Na₀.₇Ag₀.₃Br (space group Fm-3m) has an ML-estimated E_g of 4.16 electronvolts.
Datasheet — TlCd₀.₉Sr₀.₁N₃O₆
ML-estimated forbidden gap ........ 2.9 electron volts
LiCdN: ML-estimated bandgap = 1.2 electron volts
Slide 4: Hg₀.₈₃Sn₀.₁₇Se at a glance
ML-estimated band gap: 0.81 eV